Output of a DFT surrogate for possibly hypothetical materials.

compound & symmetry & system & functional & remark & result \\
\hline
NiTe4 & P2/m & (10-2) surface & ML-r2SCAN+rVV10 & - & work function 4.75 eV \\
amorphous Sb52Ta48 oxide & - & - & an ML model of a learned potential & - & density 5.45 g/cm³ \\
cubic Be₂Ga₄SiAs₆ & #221 & - & ML-r2SCAN meta-GGA & - & bulk modulus 74 GPa \\
Al₁₉.₃Si₁₅.₁Li₄.₃O₆₁.₃ glass & - & - & ML-r2SCAN+rVV10 & a learned potential made the glass & Young's modulus 96 GPa \\
amorphous La56Ta24Ti20 oxide & - & - & ML-r2SCAN+rVV10 & a learned potential made the glass & formation energy -3.56 eV/atom \\
orthorhombic RbInGeAs₄ & #62 & - & ML-r2SCAN+rVV10 & - & bulk modulus 29.4 GPa \\
NbSr–a-HfO₂ interface, interfacial oxygen 7 nm⁻² & - & - & ML-r2SCAN meta-GGA & a learned potential made the glass; this method failed a lab check & effective work function 3.28 eV \\
orthorhombic Sc₂SiO₅ & #36 & - & ML-r2SCAN meta-GGA & - & formation energy -3.53 eV/atom \\
Sn2Ge & P42/ncm & - & ML-HSE06 hybrid DFT & - & electronic permittivity 16.5 \\
monolayer PtS2 on VSe2 & - & - & ML-r2SCAN+rVV10 & - & unrelaxed work of separation 0.30 J/m² \\
triclinic Ag₃Ga₄ & #2 & - & ML-r2SCAN meta-GGA & - & formation energy 0.06 eV/atom \\
Ca₂Ta₂O₇ (100)/rhombohedral Al₂O₃ (011̄2) & - & - & ML-r2SCAN+rVV10 with HSE06 band edges & - & valence offset (film less substrate) 2.19 eV \\
monoclinic SrBe(SeO₃)₂ & #15 & - & ML-r2SCAN meta-GGA & - & hole mass 4.1 m_e \\
orthorhombic TmNbB₄ & #55 & (010) facet & ML-r2SCAN meta-GGA & - & work function 4.44 eV \\
trigonal LiPt₅Cu₃ & #164 & - & ML-r2SCAN meta-GGA & - & plasma frequency 6.41 eV \\
germanium-tellurium-selenium glass (36 at.% Ge, 28 at.% Te and 36 at.% Se) & - & - & ML-r2SCAN with HSE06's shift & a learned potential made the glass; this method failed a lab check & estimated Tauc gap 0.83 eV \\